Neither calculated nor measured, every value below is a machine-learned model's estimate of what the named method would find. Some random noise has been added.

Checked the ML-r2SCAN relaxed separation work (lower of the values for leaving the impurity on the film or on the substrate) for tugarinovite-type MoO2(-101) coated with Re(0001), with N at a dose of 3.7e14 cm^-2 at the boundary (remark: not checked against measurements) and got 1.4 J/m2.
At the ML-r2SCAN level, the work of separation for TaB(111) (CrB structure) coated with RuAl(110), with 9.8e14 atoms/cm² of Cr at the boundary (remark: not checked against measurements) is 4.19 J/m2.
Modelling the In(101)-on-Al-ended Ta2AlC(0001) (211 MAX structure) interface carrying 2.0e14 atoms/cm² of Cr (remark: this method has passed no lab check, and failed one on pairs that react) with ML-r2SCAN+rVV10, one finds that the relaxed work of adhesion is 2.0 J/m2.
For Mo(110) in contact with rock salt-type ZrC(110) across an interface containing F at a coverage of 0.89 ML (remark: not checked against measurements), the interfacial work of separation expected from ML-r2SCAN is 1.82 J/m2.
The entry for the Ag(001)/Sc2O3(110) (bixbyite structure) interface after the addition of 5.9 Ti atoms per square nanometre (remark: this method failed a lab check: a work of adhesion's change between two substrates) records the ML-r2SCAN+rVV10 work of adhesion (energy per area to part the interface into relaxed surfaces, leaving the impurity where the energy is lower) as 2.88 J/m2.
For Ni(111) on LiTaO3(11-20) (lithium niobate structure) with 4.9e14 atoms/cm² of Ti where the two meet (remark: not checked against measurements), the separation energy per unit area (after relaxation, impurity kept on the side that minimizes the energy) expected from ML-r2SCAN is 1.7 J/m².
With ML-r2SCAN+rVV10, the work of separation after relaxation for the TiN(001)/C49-type TiSi2(001) interface after the addition of 1.1e15 atoms/cm² of C (remark: this method has passed no lab check, and failed one on pairs that react) is about 0.6 J/m2.
Our ML-r2SCAN+rVV10 estimate of the relaxed separation work (lower of the values for leaving the impurity on the film or on the substrate) for Pd(111) bonded to baddeleyite-type ZrO2(111) with 11.1 atoms/nm² of C in between (remark: this method failed a lab check: a work of adhesion's change between two substrates) is about 0.9 J/m2.
Next is C-ended W2C(110) (ζ-Fe2N structure) covered first with 3.3 O atoms per square nanometre and then with Sb(0001) (remark: this method has passed no lab check, and failed one on pairs that react), where ML-r2SCAN+rVV10 puts the relaxed work of adhesion at 0.8 J/m2.
If ML-r2SCAN is used for the CoAl(110)/WSi-ended W5Si3-type W5Si3(110) boundary decorated with 8.2e14 atoms/cm² of S (remark: not checked against measurements), the resulting work of adhesion (energy per area to part the interface into relaxed surfaces, leaving the impurity where the energy is lower) is 0.6 J/m².
If you need the work of adhesion (energy per area to part the interface into relaxed surfaces, leaving the impurity where the energy is lower) for rock salt-type TiC(110) coated with Co(0001), with H at 3/4 monolayer coverage at the boundary (remark: not checked against measurements), ML-r2SCAN gives 3.1 J/m2.
For the work of separation after relaxation for Fe(110) in contact with CaO(001) (rock salt structure) across an interface containing O at 2/3 monolayer coverage (remark: not checked against measurements), the ML-r2SCAN value is 0.4 J/m2.
